According to ML-r2SCAN+rVV10, the (11-24) surface of PtAg2 (P63/mmc) has a work function of 4.75 eV.
According to ML-r2SCAN, V3Ti8 (C2/m) has a bulk elastic modulus of 112 GPa.
According to ML-r2SCAN+rVV10, R-3m Sb(0001) on P-3m1 Ni2In3(01-11) (remark: this method failed a lab check) has a W_sep of 1.00 J/m².
At the ML-r2SCAN level, Zr2TlN MAX phase shows a modulus of elasticity in shear of 79 GPa.
According to ML-r2SCAN+rVV10 with HSE06 band edges, R-3m MgAl2Se4(0001) on I4/mmm La2O2Te(103) has a valence band offset E_v(MgAl2Se4) − E_v(La2O2Te) of -1.18 eV.
According to ML-r2SCAN, VZr on ZrO2, with 7 interfacial O atoms per nm² (remark: a learned potential made the glass) has a work of separation with slabs frozen at the interface geometry of 3.30 J/m².
According to ML-GW (G0W0 from r2SCAN), Rb4Hf11Te24 (P-31m) has an estimated band gap E_g of 1.18 eV.
According to ML-HSE06+D3, PbCd4S5 (R3m) has an estimated band gap E_g of 1.75 eV.
At the ML-r2SCAN level, La3NiCu (C2/m) shows a modulus of elasticity in shear of 12.1 GPa.
At the ML-r2SCAN level, HoAl3C3 (Cmce) shows a m_e* of 0.37 mₑ.
At the ML-PBEsol level, Fe5V (Cmmm) shows a resistivity ρ at 300 K of 19.1 micro-ohm cm.
At the ML model of a learned potential level, amorphous Te0.53Sb0.47 shows a density (d) of 6.05 g cm⁻³.